Estimated by a model fitted to DFT

LaRh2(111)/Cu3Au(111) interface | ML-estimated r²SCAN+rVV10 | work of separation per unit area: 2.8 J/m^2
ZrO2(001) (tetragonal zirconia type)/Zr(0001) interface | ML-estimated r²SCAN+rVV10 (remark: this method failed a lab check: a work of adhesion's change between two substrates) | interface separation energy: 2.6 J/m^2
fcc Co(111)/Mn2Au(103) interface | ML-estimated r²SCAN+rVV10 | work of separation per unit area: 3.7 J/m^2
Pm-3m FeRh(100) on Fm-3m BaF2(110) | ML-estimated r²SCAN+rVV10 (remark: this method failed a lab check: work of separation) | work of separation per unit area: 0.9 J/m^2
Mg(10-11)/TiO(001) interface | ML-estimated r²SCAN+rVV10 | work of separation per unit area: 1.7 J/m^2
MoSi2(001)/LaBi(100) interface | ML-estimated r²SCAN+rVV10 | work of separation per unit area: 1.6 J/m^2
MoSe2(0001)/MgBe2N2(0001) interface | ML-estimated r²SCAN+rVV10 | work of separation per unit area: 0.4 J/m^2
V(100)/SrCaSi(001) interface | ML-estimated r²SCAN+rVV10 (remark: this method failed a lab check: work of separation) | work of separation per unit area: 1.8 J/m^2
Sc3InN(110)/YTaO4(11-1) interface | ML-estimated r²SCAN+rVV10 (remark: this method failed a lab check: work of separation) | work of separation per unit area: 1.7 J/m^2
Ti2O(10-10)/V6Si5(110) interface | ML-estimated r²SCAN+rVV10 | work of separation per unit area: 4.7 J/m^2
P-6m2 WC(11-20) on Fm-3m CaS(100) | ML-estimated r²SCAN+rVV10 (remark: this method failed a lab check: work of separation) | work of separation per unit area: 1.2 J/m^2
DyH2(111)/hexagonal ZnS(0001)A [4H polytype] interface | ML-estimated r²SCAN+rVV10 (remark: this method failed a lab check: work of separation) | work of separation per unit area: 1.3 J/m^2
ζ-Fe2N-structured V2C(110)/Sb(0001) interface | ML-estimated r²SCAN+rVV10 (remark: this method has passed no lab check, and failed one on pairs that react) | interface separation energy: 2 J/m^2
MoP(10-10)/NaHF2(01-12) interface | ML-estimated r²SCAN+rVV10 (remark: this method failed a lab check: work of separation) | work of separation per unit area: 0.2 J/m^2
Nb2Se(100)/rhombohedral Al2O3(11-23) interface | ML-estimated r²SCAN+rVV10 (remark: this method failed a lab check: work of separation) | work of separation per unit area: 1.4 J/m^2
P-3m1 CaZn2P2(10-11) on I4/mmm OsAl2(110) | ML-estimated r²SCAN+rVV10 | work of separation per unit area: 1.5 J/m^2